Machine-learning estimates, not calculations

Crystal & System & Method & Binding energy for E_F pinned at mid-gap [eV] \\
\hline
α-quartz SiO2 & nearest-neighbor pair of Sn replacing a Si atom and Li at a Si site & ML-HSE06 & 0.83 \\